Estimates for ideal, clean interfaces

We ran estimated r2SCAN+rVV10 on a film of cubic HfO2(111) on MgH2(100) and found that its work per unit area to separate the interface into two free surfaces is 0.95 J m⁻².
When P63/mmc MoTe2(0001) on Fm-3m Na2Te(111) is calculated with estimated r2SCAN+rVV10, the work per unit area to separate the interface into two free surfaces is 0.24 J m⁻².
When a film of Pt(111) on ZnSe(110) is calculated with estimated r2SCAN+rVV10 (remark: this method failed a lab check: work of separation), the work per unit area to separate the interface into two free surfaces is 1.67 J m⁻².
We ran estimated r2SCAN+rVV10 on the Y(0001)/baddeleyite-structured HfO2(001) interface (remark: this method failed a lab check: a work of adhesion's change between two substrates) and found that its reversible work per unit area to separate the interface into two free surfaces is 2.34 J m⁻².